an ML model of the study of a defect (r²SCAN, against HSE06's band edges, with one trapped carrier's self-interaction removed) gives Bi on Ta's site in YTaO4 [P2/c] (remark: further charges may be stable) a defect formation energy at mid-gap under the most favorable growth conditions of 1.00 eV.
ML-r²SCAN+rVV10 with HSE06 band edges gives Al(111) on top of LaCuO₂(01-12) (remark: this method failed a lab check) an n-type barrier height of 1.10 eV.